# Values estimated by a neural network for possibly hypothetical materials

ML-r2SCAN with HSE06 band edges gives the Te_Zn defect in sphalerite ZnTe (remark: further charges may be stable) an Ec − ε(+/0) of 1.77 eV. ML-DD-RSH-CAM gives the H_i defect in BeZnTe2 in P-4m2, No. 115 (remark: further charges may be stable) an Ec − ε(+/0) of 1.98 eV. ML-DD-RSH-CAM gives the Mo_V defect in RbVO3 in C2/m, No. 12 (remark: further charges may be stable) an Ec − ε(+/0) of 1.74 eV. ML-HSE06 gives the F_O defect in ordered PbZr0.25Ti0.75O3 in I4mm, No. 107 (remark: further charges may be stable) an Ec − ε(+/0) of 0.32 eV. ML-r2SCAN with HSE06 band edges gives the H_i defect in Mg2PN3 in Cc, No. 9 (remark: further charges may be stable) an Ec − ε(+/0) of 1.79 eV. ML-DD-RSH-CAM gives the V_O defect in Ba3As6O6N8 in P-3, No. 147 (remark: further charges may be stable) an Ec − ε(+/0) of 3.86 eV. ML-r2SCAN with HSE06 band edges gives the O_As defect in MgAs2 in I4_122, No. 98 (remark: further charges may be stable) an Ec − ε(+/0) of 1.02 eV. ML-r2SCAN with HSE06 band edges predicts that the Al_Ti defect in Lu2Ti4O11 in C2/c, No. 15 (remark: further charges may be stable) has an Ec − ε(+/0) of 3.94 eV. ML-r2SCAN with HSE06 band edges gives the Cl_O defect in CaCo2O4 in Pnma, No. 62 (remark: further charges may be stable) an Ec − ε(+/0) of 1.23 eV. ML-HSE06 predicts that the F_O defect in BaPdTeO6 in P312, No. 149 (remark: further charges may be stable) has an Ec − ε(+/0) of 1.67 eV. ML-r2SCAN with HSE06 band edges predicts that Ta on Hf's site in Ca3HfZr2N6 in C2/m (remark: further charges may be stable) has an Ec − ε(+/0) of 0.00 eV. ML-DD-RSH-CAM predicts that the Ti_Rb defect in RbP in F-43m, No. 216 (remark: further charges may be stable) has an Ec − ε(+/0) of 0.68 eV. ML-r2SCAN with HSE06 band edges gives the S_Rb defect in Rb2Hg3Se2S2 in Pbcn, No. 60 (remark: further charges may be stable) an Ec − ε(+/0) of 1.45 eV. ML-HSE06 gives F on S's site in CdCr2S4 in Fd-3m (remark: further charges may be stable) an Ec − ε(+/0) of 0.56 eV. ML-HSE06 predicts that the S_P defect in SrGe2P2 in P4_2mc, No. 105 (remark: further charges may be stable) has an Ec − ε(+/0) of 0.01 eV. ML-r2SCAN with HSE06 band edges gives interstitial In in CdIn2S4 in Fd-3m (remark: further charges may be stable) an Ec − ε(+/0) of 0.01 eV. ML-r2SCAN+rVV10 with HSE06 band edges gives the S_N defect in ZrNBr in R-3m, No. 166 (remark: further charges may be stable) an Ec − ε(+/0) of 0.09 eV. ML-r2SCAN with HSE06 band edges gives Nb on Zr's site in CaZrV2O8 in I-4m2 (remark: further charges may be stable) an Ec − ε(+/0) of 0.90 eV. ML-r2SCAN with HSE06 band edges predicts that the Ni_Mg defect in MgAl2SiN4 in I-42m, No. 121 (remark: further charges may be stable) has an Ec − ε(+/0) of 3.21 eV. ML-HSE06 predicts that Al on Zn's site in Zn3Al2Si3O12 in Ia-3d (remark: further charges may be stable) has an Ec − ε(+/0) of 0.28 eV. ML-HSE06 predicts that Ge on F's site in BaGaF5 in P212121 (remark: further charges may be stable) has an Ec − ε(+/0) of 4.02 eV. ML-HSE06 gives the Li_Sc defect in TlScSe2 in R-3m, No. 166 (remark: further charges may be stable) an Ec − ε(+/0) of 1.53 eV. ML-r2SCAN with HSE06 band edges gives the Li_i defect in Ta2O5 in C2/c, No. 15 (remark: further charges may be stable) an Ec − ε(+/0) of 0.14 eV. ML-r2SCAN with HSE06 band edges predicts that the Sr_Ag defect in AgCsHgSiSe4 in I-4, No. 82 (remark: further charges may be stable) has an Ec − ε(+/0) of 0.03 eV. ML-DD-RSH-CAM gives Ag on Zn's site in ZnO in P63mc (remark: further charges may be stable) an Ec − ε(+/0) of 2.55 eV. ML-HSE06 predicts that the Si_B defect in GeB3 in Imma, No. 74 (remark: further charges may be stable) has an Ec − ε(+/0) of 0.24 eV. ML-r2SCAN+rVV10 with HSE06 band edges gives the Eu_Pb defect in PbTe in Fm-3m, No. 225 (remark: further charges may be stable) an Ec − ε(+/0) of 0.73 eV. ML-DD-RSH-CAM gives the Co_Al defect in SrAl(BO3)F2 in P-62c, No. 190 (remark: further charges may be stable) an Ec − ε(+/0) of 7.74 eV. ML-HSE06 gives the B_Ba defect in BaCN2 in P6_3/mmc, No. 194 (remark: further charges may be stable) an Ec − ε(+/0) of 1.17 eV. ML-DD-RSH-CAM predicts that the V_As defect in Ba5As2O2 in Ima2, No. 46 (remark: further charges may be stable) has an Ec − ε(+/0) of 0.13 eV. ML-HSE06 gives Sn on Zn's site in Zn2SnSiAs4 in I-4 (remark: further charges may be stable) an Ec − ε(+/0) of 0.09 eV. ML-HSE06 gives the Pt_S defect in PdPt4S5 in P4_2/m, No. 84 (remark: further charges may be stable) an Ec − ε(+/0) of 0.71 eV.